Estimates, from a fitted model

# ML-estimated bandgap [eV]; ML-estimated room-temperature thermal conductivity [W/m·K]; ML-estimated formation enthalpy [eV/atom]; ML-estimated Debye temperature [K]; ML-estimated bulk modulus [gigapascals]
Sr3Ga2(PS4)4: 3.37, 1.12, -1.04, 270, 33.7
La2VCuO6: 0.97, 2.25, -2.92, 390, 137
C0.92N0.08: 2.10, 68, 0.06, 950, 116
Cs0.97Rb0.03EuF3: 2.91, 1.57, -3.61, 230, 37.9
AgGaSeS: 2.20, 0.81, -0.57, 220, 58
CsP: 1.25, 0.90, -0.55, 140, 16.4
In1.2Co0.8FeSe4: 0.98, 2.06, -0.49, 210, 39.4
MnS3SmTl: 1.88, 1.07, -1.43, 210, 45.4
KPr0.01Nd0.99Te4: 0.90, 1.02, -1.08, 180, 29.5
Fe1.8Ga0.2O3: 2.26, 7.7, -1.75, 570, 207
Cs3B2Al3S9: 3.84, 1.05, -1.29, 190, 16.7
MgGeAsSb: 1.05, 4.65, -0.25, 260, 56
Ag2PtO3: 1.00, 3.51, -0.39, 210, 109
K3Ce3Cd2Se8: 2.29, 1.29, -1.70, 190, 31.6
NaTa3(GdO3)4: 3.06, 2.44, -3.38, 390, 161
Mg4Sb2Se: 1.22, 1.63, -0.72, 260, 41.9
Li3La5Si3Ge2Se19: 2.20, 0.82, -1.36, 230, 43.0
AgGaGe3S8: 2.80, 0.99, -0.53, 250, 32.0
Si2.55Ga0.45Os2 (Pbcn, #60): 0.68, 7.0, -0.42, 420, 234
In0.02Ga0.98N (P63mc): 3.22, 64, -0.72, 620, 197
TiCd2O4: 3.38, 2.61, -2.19, 370, 144
PbBiO2I0.4Br0.6: 2.33, 0.66, -1.21, 170, 46.5
BaHgGeTe4: 1.20, 0.51, -0.68, 140, 23.0
AlSb0.98Bi0.02: 1.58, 28.0, -0.25, 290, 57
CsNbTe2O7: 3.70, 1.05, -1.87, 270, 38.2
Ba3Al2Bi4O12: 3.06, 1.33, -2.31, 270, 63
Cl4LiTl: 3.61, 0.85, -1.24, 150, 14.2
Ba5In2Ag3Cl3O11: 2.49, 1.14, -1.95, 260, 74
Cd0.99Ca0.01BiClO2: 3.09, 1.43, -1.34, 210, 47.2
AlBa6BrO7: 4.23, 1.05, -3.02, 270, 69
Ag1.9Li0.1SiS3: 2.74, 0.274, -0.52, 220, 53
LiZn2BBr2O3: 6.00, 2.34, -1.97, 240, 32.5